* C8H12N6O4 (P21/c): ML-r2SCAN and r2SCAN+rVV10 below-gap reflectance 0.0620
* VLa2O8 (C2/m): ML-r2SCAN+rVV10 net magnetization 0.001 μ_B/atom
* ordered Cs1.5Na0.5Ga2Te3 (C2/m), temperature: 300 K: ML-r2SCAN κ_lat 0.55 W m-1 K-1
* Zn2SbPd7Pt8Au (Fm-3m): ML-r2SCAN imaginary part of the dielectric constant at a wavelength of 633 nm 21.3
* H16C20ClF (Cccm): ML-r2SCAN+rVV10 shifted to the HSE06 gap Abbe no. 15.6
* Ca8Zn4Te9Se3 (R3m), at 300 K: ML-r2SCAN phonon frequency below which 50% of the heat is carried 37.2 1/cm
* Sr8Mg24Ag7Pt (P21/m): ML-r2SCAN σ_abs/V for a small spherical nanoparticle in water at λ = 700–1350 nm 3.22 μm²/μm³
* Ba3Fe3Co3Ge2Pt6 (I-4): ML-r2SCAN heat of formation with spin-orbit effects included -0.41 eV atom⁻¹
* Al2AgAs (P-1): ML-HSE06 predicted electronic band gap Eg with SOC included 0.01 eV
* Fd-3m LaPt2(111) on C2/c LiTa3O8(010): ML-r2SCAN+rVV10 with HSE06 band edges (remark: this method failed a lab check) EF − Ev at the interface 4.40 eV
* Sr2BeInN (P63/mmc): ML-r2SCAN+rVV10 real part of the relative permittivity at 633 nm -1.5
* Cu2WS4 (P-42m): ML-r2SCAN+rVV10 ab-plane effective electron mass 1.18 m_e